crystal	functional	remark	VBO (film − the substrate) [eV]
Fm-3m BaF2(110)/P6_3/mmc BaNiO3(10-10) heterojunction	ML-r2SCAN+rVV10 with HSE06 band edges	-	-2.6
P-3m1 Hf2N2S(01-11) on F-43m InP(111)B	ML-r2SCAN+rVV10 with HSE06 band edges	-	-0.3
F-43m DyNiSb(100)/F-43m HfPdSn(100) heterojunction	ML-r2SCAN+rVV10 with HSE06 band edges	4f levels left out	0.2
C2/c LaNbO4(010)/P4_2/mnm SnO2(101) heterojunction	ML-r2SCAN+rVV10 with HSE06 band edges	-	-0.1